P4/nmm Ba2OTe(001) on Fd-3m MgAl2O4(111) by ML-r2SCAN+rVV10 (remark: this method failed a lab check) → work of separation 1.62 J/m²
Ca2Pd4P3 (space group Cmce), (100) surface by ML-r2SCAN → work function 4.01 eV
AlMg/a-Al2O3 stack by ML-r2SCAN (remark: a learned potential made the glass) → unrelaxed work of separation 1.60 J/m²
Ca10Nb3O12(PO4)3Br2 (space group P-6) by ML-r2SCAN (remark: without LO-TO splitting) → top optical phonon 1095 cm⁻¹
Li3ReN3 (space group P21/c), Vac_N^0 center, nitrogen-rich environment by ML-r2SCAN → defect formation energy 2.90 eV
Ti5CrBS7 (space group R32) by ML-r2SCAN → energy of formation -1.40 eV per atom
LaBeSbSe5 (space group C2/c), (10-2) slab by ML-r2SCAN → ionization potential 5.55 eV
NiRu4Al5 (space group P4/mmm) by ML-r2SCAN → shear modulus 115 GPa